# Predictions of a model fitted to DFT

* orthorhombic LaAuPuS3 (space group Cmcm, No. 63): ML-r2SCAN+rVV10 hole eff. mass 1.55 m0
* orthorhombic C8H8Cl4N4Pt (space group Cmce, No. 64): ML-r2SCAN+rVV10 hole eff. mass 4.9 m0